Neural-network predictions for known or invented materials

C10 Ga1 La7 Mo1 Os4 V1 (space group P2$_{1}$/m, monoclinic) by ML-DFT-r2SCAN => estimated band gap 0.0 eV
Ge2 Mn4 Sn5 Sr3 Zn3 (space group P4/mmm, tetragonal) by ML-DFT-r2SCAN => estimated band gap 0.0 eV